Estimated by a model fitted to DFT

compound & functional & remark & work of separation [J/m²] \\
\hline
tetragonal WSi2(001)/tetragonal Cu2ZnGeS4(001) stack & ML-estimated r²SCAN+rVV10 & this method failed a lab check: work of separation & 1.41 \\